1. In0.6875Ga0.3125As0.0625P0.9375/Ge heterostructure, strained to GaAs (110): ML-HSE06 + SOC (remark: this method failed a lab check) VBO (In0.6875Ga0.3125As0.0625P0.9375 − Ge) -0.84 eV
2. amorphous Ge31As10Se59: ML-r2SCAN+D3 (remark: a learned potential made the glass) formation energy -0.14 eV/atom
3. single-layer MoSe2/HfSiS interface: ML-r2SCAN+rVV10 with HSE06 band edges (remark: this method failed a lab check) Schottky barrier height for electrons 0.98 eV
4. monolayer PdS2 on Au(100): ML-r2SCAN+rVV10 with HSE06 band edges (remark: this method failed a lab check) Schottky barrier height for electrons 0.56 eV
5. MgVSiO4 [Cmcm, orthorhombic], native O interstitial: ML-r2SCAN with HSE06 band edges (remark: further charges may be stable) charge-state transition level (0/−) referenced to the VBM 1.79 eV
6. Ba6OsO8 [Cmmm, orthorhombic]: ML-HSE heat of formation -2.30 eV/atom
7. KCl (100)/Ca3Ti2O7 (110) heterointerface: ML-r2SCAN+rVV10 with HSE06 band edges VBO (KCl − Ca3Ti2O7) -1.14 eV
8. hexagonal Co (0001) contact on BaMg2Sb2 (0001), lattice match 2: ML-r2SCAN+rVV10 with HSE06 band edges (remark: this method failed a lab check) Schottky barrier height for electrons 0.19 eV